Estimates, from a fitted model

# ML-estimated band gap [eV]
Ga2SSe2 | 2.48
Cu0.95Ca0.05O | 1.22
HO5VZn2 | 3.09
Na5.4K0.6ZnSe4 | 2.92
AsBrPb3Se4 (P63mc, No. 186) | 1.30
CoLi2MnO6 | 1.13
Co0.64Rh2.36O4 | 1.84
Ge0.53Sn0.47O2 | 4.00
BNaO8P4 | 6.14
CsLa0.04Sm8.96Zn4S18 | 2.62
Cd0.9Zn0.1SiAsP | 2.00
BiGaErO4I | 2.39
Zn5.2InSn0.8O8 | 2.85
Ru0.6Rh0.4S1.92 | 1.05
InSe0.8S0.2 | 1.41
AgCr4MnO8 | 2.16